Task: estimate the ML-r2SCAN result for AuSi4 [Ccce, No. 68].
Answer: mean linear thermal expansion at 300 K 7 ppm/K

Task: estimate the ML-r²SCANh result for KCeSiS4 [P21, No. 4].
Answer: static dielectric constant 10